Throughout this document, values are a machine-learned model's estimates of what the named functional would produce, not calculations or measurements. Some random noise has been added.

In the ML-predicted r2SCAN+rVV10 description of Ru(0001) deposited over 4.3e14 H atoms per square centimetre on spinel-type MgGa2O4(001) (remark: this method failed a lab check: a work of adhesion's change between two substrates), the relaxed separation work (lower of the values for leaving the impurity on the film or on the substrate) is 1.0 J/m².
As for a layer of Mo(110) on a substrate of CaF2(111) (fluorite structure) with C at 5.2 atoms per nm² sandwiched between them (remark: not checked against measurements), the relaxed work of adhesion with ML-predicted r2SCAN comes out at 0.2 J/m2.
Note on the Pt interstitial and a single C interstitial on neighbouring sites in diamond (remark: all defects neutral): pairwise binding energy with ML-predicted HSE06 is 5.9 eV.
Within ML-predicted HSE06, the interstitial trapping energy (energy before capture minus energy after, neutral charge states throughout) for an interstitial C atom attached to the Te4V cluster in Ge comes to about 0.6 eV.
Within the ML-predicted r2SCAN+rVV10 approximation, the interfacial work of separation for the Co(0001)/Al-ended Ti2AlC(0001) (211 MAX structure) stack with Al at 4.1 atoms per nm² between the layers (remark: this method has passed no lab check, and failed one on pairs that react) takes the value 3.2 J/m2.
Using ML-predicted HSE06, we find that the neutral-pair binding energy (positive when the pair is more stable than its separate neutral parts) for quartz-type GeO2 containing vanadium at an interstitial site and one Ta atom in place of a host Ge atom as nearest neighbours is about 0.44 eV.
For the impurity-modified work of separation of an interface holding O at a dose of 4.0e14 cm^-2 between AgMg(110) and baddeleyite-type ZrO2(111) (remark: this method failed a lab check: a work of adhesion's change between two substrates), ML-predicted r2SCAN+rVV10 yields 1.54 J/m².
For a system consisting of the first-neighbour pair formed by interstitial vanadium and substitutional In on the Si site in SiC (F-43m), the ML-predicted HSE06 pair stabilization energy (energy saved by combining two neutral defects into a neutral complex) is about 2.6 eV.
Evaluating the neutral complex binding energy for the 1NN complex of Mn at an interstitial site with a single F interstitial in rutile TiO2 with ML-predicted HSE06 gives about 3.2 eV.
Q: What is the ML-predicted r2SCAN+rVV10 work of separation (relaxed separated slabs minus the joined interface, per unit area, with the impurity on its preferred side) for the W(110)/HfN(110) (rock salt structure) stack with 4.6e14 H atoms per square centimetre between the layers (remark: this method has passed no lab check, and failed one on pairs that react)? A: 3.19 J/m2.
